| compound | symmetry | theory | A$_{U}$ |
|---|---|---|---|
| HfMnCu$_{6}$ intermetallic | #123 | ML-DFT (r2SCAN) | 1.6 |
| TiMg$_{2}$Ag intermetallic | #123 | ML-DFT (r2SCAN) | 2.0 |
| BiYMoO$_{6}$ (bismuth yttrium molybdenum oxide) | #163 | ML-DFT (r2SCAN) | 0.7 |
| CaAg$_{2}$CoF$_{6}$ (calcium silver cobalt fluoride) | #14 | ML-r2SCAN+U | 0.4 |
| Zr$_{4}$GePPt$_{7}$Au | #189 | ML-DFT (r2SCAN) | 0.22 |
| C6H15BrN2O4 | P21 | ML-r2SCAN+rVV10 | 1.5 |
| Y$_{5}$Al$_{6}$ intermetallic | #65 | ML-DFT (r2SCAN) | 0.7 |
| Rb$_{3}$Al$_{2}$As$_{3}$ (rubidium aluminum arsenide) | #11 | ML-r2SCAN+rVV10 | 1.6 |